monolayer ZrSe3 on Tl(10-10); ML-r2SCAN+rVV10 with HSE06 band edges (remark: this method failed a lab check); Schottky barrier height for electrons 0.4 eV
1L tin monoxide/antimony (01-12); ML-r2SCAN+rVV10 with HSE06 band edges (remark: this method failed a lab check); Schottky barrier height for electrons 1.9 eV
1L α-In2Se3 (tetrahedral indium down)/tantalum nitride (100); ML-r2SCAN+rVV10 with HSE06 band edges (remark: this method failed a lab check); Schottky barrier height for electrons 0.2 eV
1L hafnium diselenide/titanium carbide (100); ML-r2SCAN+rVV10 with HSE06 band edges (remark: this method failed a lab check); Schottky barrier height for electrons 0.2 eV
monolayer GaS on Pd(100); ML-r2SCAN+rVV10 with HSE06 band edges (remark: this method failed a lab check); Schottky barrier height for electrons 1.1 eV
1L bismuth telluride/bismuth (0001); ML-r2SCAN+rVV10 with HSE06 band edges (remark: this method failed a lab check); Schottky barrier height for electrons -0.7 eV
1L zirconium disulfide/nickel (111); ML-r2SCAN+rVV10 with HSE06 band edges (remark: this method failed a lab check); Schottky barrier height for electrons 0.5 eV
monolayer phosphorene on AuIn2(111); ML-r2SCAN+rVV10 with HSE06 band edges (remark: this method failed a lab check); Schottky barrier height for electrons 0.4 eV
1L WSSe (Se side down)/silver (110); ML-r2SCAN+rVV10 with HSE06 band edges (remark: this method failed a lab check); Schottky barrier height for electrons 0.6 eV
monolayer MoSi2N4 on Cd(0001); ML-r2SCAN+rVV10 with HSE06 band edges (remark: this method failed a lab check); Schottky barrier height for electrons 0.1 eV
1L bismuth oxybromide/iron (100); ML-r2SCAN+rVV10 with HSE06 band edges (remark: this method failed a lab check); Schottky barrier height for electrons -0.7 eV
1L lead iodide/silver (110); ML-r2SCAN+rVV10 with HSE06 band edges (remark: this method failed a lab check); Schottky barrier height for electrons -0.3 eV
1L zirconium disulfide/gold (100); ML-r2SCAN+rVV10 with HSE06 band edges (remark: this method failed a lab check); Schottky barrier height for electrons 0.4 eV
1L gallium(II) sulfide/niobium (110); ML-r2SCAN+rVV10 with HSE06 band edges (remark: this method failed a lab check); Schottky barrier height for electrons 1.5 eV
1L tungsten diselenide/nickel (111); ML-r2SCAN+rVV10 with HSE06 band edges (remark: this method failed a lab check); Schottky barrier height for electrons 0.8 eV
1L hafnium diselenide/niobium diselenide; ML-r2SCAN+rVV10 with HSE06 band edges (remark: this method failed a lab check); Schottky barrier height for electrons 0.9 eV
1L zirconium nitride chloride/CuZn (110); ML-r2SCAN+rVV10 with HSE06 band edges (remark: this method failed a lab check); Schottky barrier height for electrons 0.3 eV
1L bismuth telluride/1T-TaS2; ML-r2SCAN+rVV10 with HSE06 band edges (remark: this method failed a lab check); Schottky barrier height for electrons 0.1 eV
1L zirconium trisulfide/rhenium (0001); ML-r2SCAN+rVV10 with HSE06 band edges (remark: this method failed a lab check); Schottky barrier height for electrons 0.1 eV
1L molybdenum disulfide/zinc (10-10); ML-r2SCAN+rVV10 with HSE06 band edges (remark: this method failed a lab check); Schottky barrier height for electrons 0.5 eV
1L molybdenum diselenide/AuIn2 (111); ML-r2SCAN+rVV10 with HSE06 band edges (remark: this method failed a lab check); Schottky barrier height for electrons 0.6 eV
1L zirconium triselenide/bismuth (01-12); ML-r2SCAN+rVV10 with HSE06 band edges (remark: this method failed a lab check); Schottky barrier height for electrons 0.4 eV
1L tin diselenide/titanium nitride (100); ML-r2SCAN+rVV10 with HSE06 band edges (remark: this method failed a lab check); Schottky barrier height for electrons 0.0 eV
1L bismuth selenide/thallium (0001); ML-r2SCAN+rVV10 with HSE06 band edges (remark: this method failed a lab check); Schottky barrier height for electrons -0.9 eV